Task: estimate the ML-r2SCAN meta-GGA result for the point defect V_Mn^{0} in tetragonal ZrMnBe4Zn4Ru6 in #99 (μ_Mn at the Mn-rich limit).
Answer: formation energy 1.9 eV

Task: estimate the ML-r2SCAN meta-GGA result for the point defect V_N^{0} in hexagonal AlNbN2 in #186 (μ_N at the N-rich limit).
Answer: formation energy 4.1 eV